Formula & Functional & Remark & Formation energy [eV/atom] \\
\hline
Mo$_{0.49}$B$_{0.25}$Al$_{0.18}$W$_{0.08}$ glass & ML-DFT-r2SCAN & a learned potential made the glass & -0.02 \\
amorphous B$_{0.42}$Ni$_{0.38}$Si$_{0.2}$ & ML-DFT-r2SCAN & a learned potential made the glass & -0.04 \\
amorphous Si51La49 oxide & ML-r2SCAN+rVV10 & a learned potential made the glass & -3.43 \\
amorphous Te$_{0.54}$Se$_{0.33}$Ga$_{0.13}$ & ML-r2SCAN+rVV10 & a learned potential made the glass & -0.10 \\